Machine-learning estimates, not calculations

ML-estimated HSE06 gives interstitial boron diffusion in CaF2 [Fm-3m] (fluorite-type, charge +1) a migration barrier of 1 eV.
estimated r2SCAN gives I_O + V_O complex [+1] in wurtzite ZnO a hopping barrier for long-range diffusion of 2.76 eV.
ML-estimated r2SCAN predicts that Zr_i in charge state +2 in SnO [P4/nmm] (tetragonal) has a migration barrier of 1.18 eV.
surrogate r2SCAN gives P_O bound to a nearest-neighbour O vacancy carrying total charge 0 in Al2O3 [C2/m] (θ-phase) a migration barrier of 3.48 eV.
ML-r2SCAN gives Ga_int [-1] in SiO2 (α-quartz) a migration barrier of 0.62 eV.
ML-estimated r2SCAN gives O-site Cl with an adjacent O vacancy in charge state +3 in ZrO2 (tetragonal) a kinetic barrier to long-range diffusion of 1.37 eV.
ML-estimated r2SCAN gives diffusing Lu interstitials [+3] in HfO2 [Pca21] (polar orthorhombic) a migration energy of 2.47 eV.
ML-predicted r2SCAN gives Hf interstitial [+1] in SiC (3C) a migration barrier of 1.81 eV.